We used a machine-learned model to estimate what the named method would give for every value below; these are not calculations or measurements. Some random noise has been added.

Question: For the C2In2V cluster in Si (remark: all defects neutral), what is the overall binding energy in estimated HSE06? Answer: 3.6 eV.
Within the estimated r2SCAN+rVV10 approximation, the relaxed separation energy per unit area for the Au(001)/YF3(111) (β-YF3 structure) stack with F at 9.2 atoms per nm² between the layers (remark: this method failed a lab check: a work of adhesion's change between two substrates) takes the value 1.1 J/m².
[estimated HSE06] The neutral binding energy (referenced to the two isolated neutral defects, positive if pairing is favoured) for Ge containing a single O atom replacing Ge and one Ta atom in an interstitial position as nearest neighbours is 3.3 eV.
Going by estimated HSE06, the defect binding energy (pair and separate parts all uncharged, positive means bound) for an interstitial Al atom and an extra O atom between lattice sites in adjacent positions in the HfZrO4 (Pc) lattice should be 5.09 eV.
Based on estimated HSE06, the defect-pair binding energy for a complex of a single Ru interstitial and substitutional Br on the Se site at nearest-neighbour separation in bulk 2H-WSe2 (remark: all defects neutral) is estimated at about 0.4 eV.
The estimated HSE06 result for the pair binding energy (energy of the isolated neutral defects minus that of the neutral pair) of the 1NN complex of the Ta_i defect with Sr on the Ge sublattice in SiGe is about 2.29 eV.
Note that the estimated r2SCAN relaxed film-substrate work of separation for the Cu(001)/SiC(11-20) (4H structure) boundary decorated with S at a coverage of 0.88 ML (remark: not checked against measurements) is about 1.29 J/m2.
Estimated r2SCAN work of adhesion (energy per area to part the interface into relaxed surfaces, leaving the impurity where the energy is lower) for polar orthorhombic hafnia-type ZrO2(110) coated with Ga(010), with S at a dose of 3.6e14 cm^-2 at the boundary (remark: not checked against measurements): about 0.9 J/m².
Estimated HSE06 | a vacant site bordered by two B and two In in substitutional positions in Ge (Fd-3m) | total binding energy (fully separated minus clustered, neutral charge states throughout) | 1.6 eV
For H substituting for O next to P at a site normally held by O in ZrO2 (P21/c), we find the estimated HSE06 pairing energy (isolated neutral defects minus neutral pair, positive if bound) to be about 0.5 eV.
At the estimated HSE06 level, the neutral-pair binding energy (positive when the pair is more stable than its separate neutral parts) for the H interstitial as a nearest neighbour of the S-on-Ge substitution in SiGe (F-43m) is 2.3 eV.
In the case of an interstitial S atom as a nearest neighbour of an extra Zn atom between lattice sites in cubic BN, the neutral complex binding energy from estimated HSE06 is 4.0 eV.
For the interfacial segregation energy (energy at the preferred interface site, taking the semiconductor interior as zero) of an interstitial Zn atom at the junction of MoAl5 (relaxed from COD 1522874) and Ge(111) (remark: an idealized interface), estimated r2SCAN yields -2.2 eV.
